Neural-network predictions:

formula; symmetry; functional; estimated absorption onset energy minus bandgap [eV]
LaBiO2Se; #11; ML-r2SCAN shifted to the HSE06 gap+SOC; 0.252